Approximate values from a learned model for known or invented materials (not simulated directly).

Task: estimate the ML-r²SCAN+U and HSE06 result for nickel phosphate (Cmce).
Answer: electronic dielectric constant 3.37